ML-r2SCAN+rVV10 with HSE06 band edges predicts that the rhombohedral AgScO2 (0001)/orthorhombic LiB3O5 (210) heterointerface has a valence band offset (AgScO2 relative to LiB3O5) of 4.1 eV.
ML-r2SCAN meta-GGA gives Na2TiOS2 (space group P21/c) an electronic contribution to the dielectric constant from r2SCAN of 3.9.
ML-r2SCAN meta-GGA gives germanium dissolved at low concentration in rhenium (space group P63/mmc) a ΔH_sol (elemental solute reference) of 0.6 eV.
ML-r2SCAN meta-GGA predicts that the (100) facet of Ra9CrSn4B2O24 (space group P4/m) has a valence band maximum below the vacuum level of 4.5 eV.
ML-r2SCAN+rVV10 gives amorphous Te0.94Ga0.06OxNy (N/(N+O) = 0.36) (remark: a learned potential made the glass) a formation energy per atom (E_form) of -0.7 eV per atom.
ML-r2SCAN meta-GGA gives the (001) facet of BaGaN (space group P4/nmm) an E_vac − EF of 1.7 eV.
ML-r2SCAN meta-GGA gives the (110) facet of scandium oxide (space group I4/m) a valence band maximum below the vacuum level of 6.2 eV.
ML-r2SCAN+rVV10 gives NiAl (110)/Sn-terminated Zr2SnC (0001) (remark: this method failed a lab check) a work of separation W_sep of 2.3 J/m².
ML-r2SCAN+rVV10 predicts that K2MnTiS4 (space group Fddd) has a conduction-band effective mass of 3 m0.
ML-r2SCAN meta-GGA gives SrRhZn2 (space group R3m) a shear modulus of elasticity of 23 GPa.
ML-r2SCAN meta-GGA predicts that the (10-10) facet of alpha-titanium silicon carbide has a γ_surf of 2.1 J/m².
ML-r2SCAN meta-GGA predicts that La2CoZnC (space group P4/mmm) has a Drude plasma frequency of 3.2 eV.
ML-r2SCAN+rVV10 predicts that La2AgS4 (space group R3) has a shear modulus of elasticity of 19 GPa.
ML-r2SCAN with HSE06 band edges gives a Pt5Ga3 contact to H-terminated diamond (111) (remark: this method failed a lab check) an n-type Schottky barrier of 4.7 eV.
ML-r2SCAN+U gives SnTi3(BO3)4 (space group C2) a predicted energy gap of 1.1 eV.
ML-r2SCAN meta-GGA gives a stack with a mixed oxide of germanium (75%) and lead (25%) between amorphous SiO2 and amorphous HfO2 (remark: a learned potential made the glass; this method failed a lab check; the HfO2 is largely crystalline) a threshold voltage shift ΔVth of -0.41 V.